Machine-learning estimates for possibly hypothetical materials (not simulated directly):

1. single-layer h-BN/PtTe$_{2}$ interface: ML-r2SCAN+rVV10 energy per unit area to separate the interface into unrelaxed slabs 0.25 J m⁻²
2. ZnS(110) (F$\bar{4}$3m)/YNiBi(110) (F$\bar{4}$3m) stack: ML-r2SCAN+rVV10 (remark: this method failed a lab check) work of separation (WoS) 0.97 J m⁻²
3. Ga$_{0.5}$In$_{0.5}$P/Ga$_{0.8125}$In$_{0.1875}$As heterojunction, pseudomorphic on InP(001): ML-HSE06 + spin-orbit coupling (remark: this method failed a lab check) ΔE$_{c}$ (In$_{0.1875}$Ga$_{0.8125}$As relative to In$_{0.5}$Ga$_{0.5}$P) -0.42 eV
4. Be$_{7}$Ga$_{8}$Co$_{6}$NiIr$_{2}$ (F$\bar{4}$3m): ML-r2SCAN unscreened plasma frequency 4.05 eV
5. NaYP2O7 (P21/m): ML-HSE06 high-frequency relative permittivity 2.45
6. K$_{3}$CuSnSi$_{3}$ (Pmn2$_{1}$), V$_{K}$: ML-HSE06 (remark: further charges may be stable) (0/-1) level relative to the valence band maximum 0.14 eV
7. K$_{2}$AgAs (130) surface (Cmcm), from the bulk band edges: ML-HSE06 ionization potential 3.07 eV
8. Mg$_{2}$Hg$_{3}$Se$_{5}$ (I$\bar{4}$m2), As$_{Se}$: an ML model of the study of a defect (r2SCAN+rVV10, against HSE06's band edges, with one trapped carrier's self-interaction removed) (remark: further charges may be stable) defect formation energy for a midgap Fermi level, minimized over the allowed atomic chemical potentials 1.10 eV
9. Na$_{3}$InBi$_{2}$ (20$\bar{1}$) surface (P2$_{1}$/c): ML-r2SCAN+rVV10 surface energy 0.40 J m⁻²
10. (Ga$_{2}$O$_{3}$)$_{0.384}$(In$_{2}$O$_{3}$)$_{0.216}$(ZnO)$_{0.4}$ glass: ML-r2SCAN+rVV10 (remark: a learned potential made the glass) mass density (ρ) 5.79 g/cc
11. Si$_{0.54}$B$_{0.46}$O$_{1.159}$N$_{0.407}$ glass: ML-r2SCAN with HSE06's shift (remark: a learned potential made the glass; this method failed a lab check) predicted Tauc-plot optical bandgap 5.54 eV
12. Tm$_{3}$Ge$_{13}$B$_{3}$Rh$_{4}$W$_{4}$ (C2/m): ML-r2SCAN electrical resistivity at 300 K 93 uOhm cm
13. Cu(111)/LaPO$_{4}$(010) (monazite type) interface: ML-r2SCAN+rVV10 with HSE06 band edges n-type barrier height 3.62 eV
14. In0.3125Ga0.6875As/In0.6875Ga0.3125P on GaAs(001): ML-HSE06 + spin-orbit coupling (remark: this method failed a lab check) ΔE$_{v}$ (In$_{0.3125}$Ga$_{0.6875}$As relative to In$_{0.6875}$Ga$_{0.3125}$P) 0.53 eV
15. FeBr$_{4}$ (Cmmm): ML-HSE06 predicted electronic band gap 0.04 eV
16. Ta$_{2}$C/BAs(001) Schottky contact: ML-r2SCAN with HSE06 band edges (remark: this method failed a lab check) n-type barrier height 1.06 eV
17. Sm5Ni3C (P21/m): ML-PBEsol (remark: 4f levels left out) predicted electronic band gap 0.00 eV
18. PtCuAu (I4mm): ML-r2SCAN unscreened plasma frequency 7.10 eV
19. C$_{20}$H$_{20}$AgF$_{6}$P$_{4}$Sb (I$\bar{4}$): ML-r2SCAN+rVV10 effective mass of electrons 3.8 mₑ
20. Ge$_{0.89}$Y$_{0.11}$O$_{1.748}$N$_{0.132}$ glass: ML-r2SCAN (remark: a learned potential made the glass) predicted band gap (tail states included) 3.20 eV
21. MgNi$_{4}$Cd$_{2}$ (I4/mmm): ML-PBEsol + spin-orbit coupling electrical resistivity at 300 K 11.6 uOhm cm
22. single-layer BiOBr/Sc(0001) interface: ML-r2SCAN+rVV10 with HSE06 band edges (remark: this method failed a lab check) n-type barrier height -0.72 eV
23. Rh$_{2}$Zn$_{3}$Mn (Fd$\bar{3}$m), (Mn_Zn + Zn_Mn) defect complex, charge: 0: ML-r2SCAN formation energy of a close antisite pair 0.35 eV
24. Mg$_{8}$CAs$_{4}$S$_{3}$ (R$\bar{3}$m): ML-r2SCAN predicted electronic band gap 0.18 eV